Approximate values: calculated results with some random noise added.

As for Al- or Ga-site Be at the Al$_{0.5}$Ga$_{0.5}$As-on-GaAs(001) interface (sheet concentration of 0.78×10¹⁴ atoms/cm²), the segregation energy (from the interior of Al0.5Ga0.5As) with approximate r²SCAN comes out at about -0.2 eV.
The table lists the approximate r²SCAN with HSE06 band edges hole barrier for CoSi on Si(110), with segregated Te (remark: this method failed its lab check) as about 0.6 eV.
Approximate HSE06 transition level below conduction band (+1/0) for the (Mg$_{\mathrm{Hf}}$ + Mg$_{\mathrm{Hf}}$) complex in monoclinic HfO$_2$ (remark: the host may rearrange around Mg_Hf–Mg_Hf(+1); a lower state of Mg_Hf–Mg_Hf(+1) may be missing; the host may rearrange around Mg_Hf–Mg_Hf(0)): about 5.37 eV.
Q: What is the approximate r²SCAN (VASP, relaxed) shift of the electron barrier for Sb_Ge in the film at the a-Ti$_{0.50}$(Si,Ge)0.50/Si$_{0.5}$Ge$_{0.5}$ interface (wide sample 6, site 24, coordinated by 7 Ti)? A: 0.1 eV.
Using approximate r²SCAN+rVV10, we find that the work of separation for δ-NbN (100) on a VRh$_3$ (110) substrate is 3.16 J/m².
Within approximate r²SCAN+rVV10, the unrelaxed work of separation for the iridium (110)/1L bismuth oxyiodide junction comes to about 1.08 J/m².
Based on approximate r²SCAN, the segregation energy (from the interior of Si0.75Ge0.25) for arsenic occupying Ge or Si lattice sites at the interface of Si$_{0.75}$Ge$_{0.25}$ on (001)-oriented silicon (sheet concentration of 1.69×10¹⁴ atoms/cm²) (remark: the alloy is an ordered stand-in) is estimated at about 0.0 eV.
In this work, the energy relative to the main interface site (in place of Ge, in the interior of Si0.75Ge0.25) for lead occupying Ge or Si lattice sites at the interface of Si$_{0.75}$Ge$_{0.25}$ on (110)-oriented silicon (sheet concentration of 1.19×10¹⁴ atoms/cm²) (remark: the alloy is an ordered stand-in) at the approximate r²SCAN level is 0.1 eV.
Going by approximate r²SCAN, the transition level above valence band (+1/-2) for the (V$_{\mathrm{Y}}$ + Zr$_{\mathrm{Y}}$) complex in cubic O$_3$Y$_2$ (Ia$\bar{3}$, cubic) (remark: the host may rearrange around Zr_Y–v_Y(+1)) should be 1.1 eV.
For Cc Cu2SiS3(010) on F-43m AlSb(110), the approximate r²SCAN+rVV10 with HSE06 band edges valence offset (film less substrate) is -0.4 eV.
The value we adopt for the approximate HSE06 migration barrier (within the (0 0 1) plane) of Si hopping between interstitial positions in bulk 2H-Se$_2$W (q=+2) is about 1.2 eV.
The table lists the approximate r²SCAN+rVV10 with HSE06 band edges conduction offset (film less substrate) for P21/c As2S3(010) on P21/c XeF4(10-2) as 1.73 eV.
Here the transition level below conduction band (+1/-1) for the (H$_{\mathrm{i}}$ + V$_{\mathrm{O}}$) complex in hexagonal GeO$_2$ is given by approximate HSE06 as about 0.57 eV.
[approximate r²SCAN+rVV10 with HSE06 band edges] The hole barrier for a dimolybdenum nitride (001) contact on Sb$_2$TeSe$_2$ (0001) (remark: this method failed a lab check: a barrier's change between two metals on one substrate) is 0.47 eV.
Note that the approximate HSE06 binding energy (positive if they attract) (Fermi level at mid-gap) for the (C$_{\mathrm{Si}}$ + As$_{\mathrm{Si}}$) complex in diamond cubic Si is about -0.69 eV.
In this work, the segregation energy from the bulk for substitutional Al on Si site 2 (2 Ti and 2 Si neighbors) in layer 1 of the a-Ti$_{0.50}$Si$_{0.50}$/Si interface (sample 10) at the approximate HSE06 + spin-orbit coupling level is about -1.55 eV.
The approximate HSE06 prediction for the binding energy (positive if they attract) (between neutral defects) of Ca on La's site next to Ca on La's site in rhombohedral LaAlO3 (R-3c) is 0.9 eV.
The entry for the Cu(I) alloy at 800 K records the approximate r²SCAN free energy of segregation to grain boundaries as -1.46 eV.
